Cd(NH3)CO3 (space group Pna21), interstitial O; ML-DD-RSH-CAM (remark: further charges may be stable); (0/-1) charge transition level above the VBM: 4.53 eV
SrLa₂C₆ (space group R-3m, No. 166); ML-r2SCAN; incompressibility: 87 GPa
single-layer Bi₂Se₃/1T-TaS₂ interface; ML-r²SCAN+rVV10 with HSE06 band edges (remark: this method failed a lab check); E_c − E_F at the interface: -0.20 eV
GaN covered by a-La₀.₈Hf₀.₂O₁.₃₇N₀.₁₅; ML-r²SCAN with hybrid band edges (remark: a learned potential made the glass; this method failed a lab check); electron barrier height: 1.49 eV
LaInO₃/NaSb₀.₅Ta₀.₅O₃ interface, strained to SrTiO₃ (001); an ML model of a dielectric-dependent hybrid + spin-orbit coupling (remark: this method failed a lab check); hole barrier from the first layer into the second layer: 0.92 eV
(Mo,Gd)O_x-inserted amorphous SiO₂/HfO₂ (inserted cations: 75% Mo, 25% Gd); ML-r2SCAN (remark: a learned potential made the glass; this method failed a lab check; the HfO2 is largely crystalline); threshold voltage shift: -0.271 V
Os(0001)/B-type pentoxide-type Nb₂O₅(100) interface; ML-r²SCAN+rVV10 (remark: this method failed a lab check); separation work: 1.46 J m-2
MgZrAs₂ (space group Immm, No. 71); ML-r2SCAN; E_f: -0.97 eV/atom
amorphous Mg45Ti30Si25 oxide; ML-r2SCAN (remark: a learned potential made the glass); ΔE_f: -2.99 eV/atom
Na₄Be₃CdP₄ (space group Amm2, No. 38); ML-r²SCAN+rVV10; incompressibility: 54 GPa
K2CaO2 (space group Ibam), (011) surface; ML-r2SCAN; ionisation energy: 2.38 eV
CdAl₈B₁₄ (space group P-6m2, No. 187), neutral boron vacancy defect, B-rich growth conditions; ML-r2SCAN; E_f: 1.25 eV
magnesium orthovanadate (Mg₃V₂O₈) (space group P2₁/c, No. 14), neutral magnesium vacancy defect, Mg-rich growth conditions; ML-r2SCAN; E_f: 9.64 eV
cadmium thiogallate (CdGa₂S₄) (space group P2₁2₁2₁, No. 19); ML-HSE06; estimated E_gap: 3.24 eV
orthorhombic FeP₂(010)/cubic ZrO₂(111) stack; ML-r²SCAN+rVV10 with HSE06 band edges; hole barrier from the film into the substrate: 2.36 eV
CuIr₈Pd₈Pt (space group R-3, No. 148), (11-26) slab; ML-r2SCAN; work function: 5.16 eV
Li4MgP2 (space group Aem2); ML-HSE06; electronic contribution to the dielectric constant: 6.25
Ca₃FeRu₂O₉ (space group P6₃/mmc, No. 194); ML-r2SCAN; E_f: -2.14 eV/atom
Rb₂Ba₆Ca₃ZrAs₈ (space group P4₂/mcm, No. 132); ML-r²SCAN+rVV10; hole effective mass: 1.17 m₀
OsAs2P2 (space group P21/c); ML-r2SCAN; m_e*: 0.60 m₀
ScPt on a β-Ga₂O₃(001) substrate; ML-r2SCAN; interfacial energy: -2.64 J m-2
Lu₂NiO₅ (space group P-1, No. 2); ML-r²SCAN+U; m_e*: 2.70 m₀
CuFeO₃ (space group C2/m, No. 12); ML-r²SCAN+U; estimated E_gap: 0.36 eV
amorphous MgO–SiO₂–TiO₂ (72 mol% MgO, 22 mol% SiO₂, 6 mol% TiO₂); ML-r2SCAN (remark: a learned potential made the glass); ΔE_f: -2.92 eV/atom
BaIn₂Pt (space group Cmcm, No. 63); ML-r2SCAN; plasma frequency ω_p: 3.87 eV
Ca₅Al₂Sn₅ (space group C2/m, No. 12), (31-2) slab; ML-r2SCAN; work function: 3.65 eV
Mn₁₁As₄S₅ (space group Cmme, No. 67), (112) slab; ML-r²SCAN+rVV10; ionisation energy: 4.81 eV
KTlB₂Br₈ (space group R-3, No. 148); ML-r²SCAN+rVV10; hole effective mass: 4.4 m₀
langbeinite-type Rb₂Mg₂(SO₄)₃; ML-HSE06; static dielectric constant: 6.48
La₈RuTeAu₂ (space group C2/m, No. 12); ML-r2SCAN; plasma frequency ω_p: 2.00 eV
PbSn0.5Ti0.5O3/LaAlO3 on La0.5Bi0.5Al0.25In0.75O3(001); an ML model of a dielectric-dependent hybrid + spin-orbit coupling (remark: this method failed a lab check); hole barrier from the first layer into the second layer: 0.65 eV
film of marcasite-type CuSe₂(101) on cubic SrO(100); ML-r²SCAN+rVV10 with HSE06 band edges (remark: this method failed a lab check); E_c − E_F at the interface: 3.93 eV